These calculated values have been blurred a little, so none is exact

{"compound": "m-HfO₂", "system": "H-F pair (Hᵢ–F_O)", "method": "approximate HSE06", "transition level above valence band (0/-2) [eV]": 5.52}